* Tc3Pt on amorphous SiO2: ML-r2SCAN meta-GGA (remark: a learned potential made the glass; this method failed a lab check) effective work function 4.45 eV
* Ga2SeS (P-6m2, no. 187), point defect V_S: ML-r2SCAN with HSE06 band edges (remark: further charges may be stable) transition level above valence band (0/-1) 1.31 eV
* Sb4TeSe5 (Cm, no. 8): ML-r2SCAN+rVV10 formation energy -0.24 eV/atom
* GdAl4AsPt2PbO14 (P63mc, no. 186): ML-r2SCAN meta-GGA hole mass 3.3 m_e
* Li2CaSnS4 (I-42m), (102) surface: ML-r2SCAN+rVV10 surface energy 0.62 J/m2
* hexagonal Ti2AlC (0001)/cubic Gd2O3 (110) Schottky contact: ML-r2SCAN+rVV10 with HSE06 band edges (remark: this method failed a lab check; 4f levels left out) electron barrier 0.94 eV
* amorphous C75H25 at 3.217 g/cm³: ML-r2SCAN+rVV10 (remark: a learned potential made the glass) Young's modulus 698 GPa
* CuIr4Rh (F-43m): ML-DFT (PBEsol) estimated band gap 0.00 eV